Properties predicted by machine learning (not calculations)

With ML-r2SCAN+rVV10, we obtain for amorphous As20Sb13S67 (remark: a learned potential made the glass) an energy of formation from the elements of -0.07 eV/atom.
Calculations on orthorhombic Li2HgOI2 [Cmc2_1] with ML-r2SCAN+rVV10 yield a modulus of rigidity of 8.2 GPa.
Calculations on rhombohedral Ca2Rh2Co3C4 [R-3m] with ML-r2SCAN yield a ΔHf of -0.06 eV/atom.
With ML-r2SCAN, we obtain for a (112)-oriented tetragonal GaAlN2 surface [P-4m2] a DFT-r2SCAN adsorption energy of atomic oxygen of 1.13 eV.
With ML-r2SCAN+rVV10, we obtain for rhombohedral Y6WO12(10-11) with a hexagonal AuSn(10-11) overlayer (remark: this method failed a lab check) an interfacial work of separation of 1.02 J/m².
With ML-r2SCAN+rVV10 with HSE06 band edges, we obtain for orthorhombic magnesium heptaboride (001) contacted by face-centered cubic gold(111) (remark: this method failed a lab check) a Schottky barrier Φn of 1.02 eV.
With ML-HSE06, we obtain for CsCdTiNbO6 [Pc] a predicted band gap Eg of 4.07 eV.
Calculations on cubic lead selenide (111) on top of cubic aluminum antimonide (111)B with ML-r2SCAN+rVV10 with HSE06 band edges yield a hole barrier from PbSe into AlSb of -0.29 eV.
Calculations on Cr on the Zn site (Cr_Zn) in tetragonal ZnSiAs2 [I-42d] with ML-HSE06 (remark: further charges may be stable) yield an E(+/0) - E_VBM of 0.17 eV.
With ML-r2SCAN, we obtain for tetragonal Mg2Ni2H5 [P4/mmm] a modulus of rigidity of 47.7 GPa.
With ML-r2SCAN+rVV10, we obtain for CaGe3Se4 [Cmmm] a predicted band gap Eg of 0.29 eV.
With ML-r2SCAN, we obtain for orthorhombic SrNaPtAg [Amm2] a ΔHf of -0.38 eV/atom.